# Output of a DFT surrogate (not simulated directly)

CaZnSi₂O₆ (space group C2/c), Li atom occupying a Ca lattice site, growth conditions most conducive to defect formation by ML-r²SCAN with HSE06 band edges (remark: further charges may be stable) → formation energy with the Fermi level at midgap -0.08 eV
Ti(SeO₃)₂ (space group P2₁/c), H interstitial defect, growth conditions most conducive to defect formation by ML-r²SCAN with HSE06 band edges (remark: further charges may be stable) → formation energy with the Fermi level at midgap -0.02 eV
HgCdS2 (space group P3m1), S on Hg's site, in the growth that favours it most by ML-r²SCAN+rVV10 with HSE06 band edges (remark: further charges may be stable) → formation energy with the Fermi level at midgap 1.65 eV
GaN (gallium nitride) (space group F4̄3m), S atom occupying a N lattice site, growth conditions most conducive to defect formation by ML-r²SCAN with HSE06 band edges (remark: further charges may be stable) → formation energy with the Fermi level at midgap 0.95 eV